Surrogate-model predictions

formula	theory	remark	work of separation W_sep [J m⁻²]
cubic V3Sb(110) covered by cubic Pd(110)	surrogate r2SCAN+rVV10	-	5.9
I4/mmm Rb2HgO2(001) on F-43m CuCl(110)	surrogate r2SCAN+rVV10	-	0.2
tetragonal WSi2(110) covered by cubic ScPt(110)	surrogate r2SCAN+rVV10	-	3.2
cubic TiN(100) covered by cubic Na(111)	surrogate r2SCAN+rVV10	-	0.5
cubic Pt(110) covered by tetragonal NbPd3(112)	surrogate r2SCAN+rVV10	-	4.4
tetragonal CuAl2(110) covered by cubic ThRh3(100)	surrogate r2SCAN+rVV10	-	5.9
cubic ScS(100) covered by trigonal PtSe2(0001)	surrogate r2SCAN+rVV10	-	0.9
monoclinic Pt6Si5(001) covered by cubic Co2MnSi(110)	surrogate r2SCAN+rVV10	-	3.5
cubic NiSi2(110) covered by cubic MgAu(100)	surrogate r2SCAN+rVV10	-	2
hexagonal Nb2AlC(10-10) covered by hexagonal Tc(0001)	surrogate r2SCAN+rVV10	-	3
tetragonal ZnF2(100) covered by orthorhombic CaAg(010)	surrogate r2SCAN+rVV10	this method failed a lab check: work of separation	1.5
orthorhombic Ti6Ge5(110) covered by cubic HoTl(111)	surrogate r2SCAN+rVV10	-	2.6
hexagonal V2GaC(0001) covered by cubic MgCu2(100)	surrogate r2SCAN+rVV10	-	3.6
cubic Ar(111) covered by cubic CoSi(111)	surrogate r2SCAN+rVV10	this method failed a lab check: work of separation	0.2
rhombohedral NiBr2(0001) covered by hexagonal Re(0001)	surrogate r2SCAN+rVV10	this method failed a lab check: work of separation	0.5
C2/m HgCdO2(100) on P-3m1 MgCl2(0001)	surrogate r2SCAN+rVV10	-	0.3
tetragonal Y2BiO2(101) covered by trigonal Co2AlSi2(0001)	surrogate r2SCAN+rVV10	-	1.6
monoclinic ScNbO4(110) covered by orthorhombic Fe3Al2Si4(010)	surrogate r2SCAN+rVV10	this method failed a lab check: work of separation	1.6
monoclinic TiS3(001) covered by cubic Ni3Si(110)	surrogate r2SCAN+rVV10	this method failed a lab check: work of separation	2.5
hexagonal NbSi2(10-11) covered by cubic NiAl(111)	surrogate r2SCAN+rVV10	-	3.8
orthorhombic CaAg(111) covered by cubic LiGa(110)	surrogate r2SCAN+rVV10	-	1.4
trigonal Ti2O(01-11) covered by cubic ErMg(111)	surrogate r2SCAN+rVV10	-	2.4
R-3 NaBiO3(0001) on R-3c RhF3(01-12)	surrogate r2SCAN+rVV10	-	0.5
cubic Xe(100) covered by cubic ScAl3(100)	surrogate r2SCAN+rVV10	this method failed a lab check: work of separation	0.2
cubic ZrB12(100) covered by rhombohedral LaCuO3(11-20)	surrogate r2SCAN+rVV10	-	3.8
orthorhombic CaZrO3(010) covered by cubic GaAs(110)	surrogate r2SCAN+rVV10	-	0.9
I4/mmm NbPd3(001) on P63/mmc LaSeF(10-10)	surrogate r2SCAN+rVV10	this method failed a lab check: work of separation	0.9
trigonal CaZn2P2(10-11) covered by hexagonal NbAu2(10-10)	surrogate r2SCAN+rVV10	this method failed a lab check: work of separation	2.4
cubic Cu3VSe4(100) covered by tetragonal SrO2(001)	surrogate r2SCAN+rVV10	-	0.6
orthorhombic TaNi3(100) covered by cubic YPd3(111)	surrogate r2SCAN+rVV10	-	3.8
Pm-3m YB6(111) on P42/mnm TaO2(101)	surrogate r2SCAN+rVV10	-	2.3
cubic NaF(100) covered by trigonal MgAl2C2(10-11)	surrogate r2SCAN+rVV10	-	1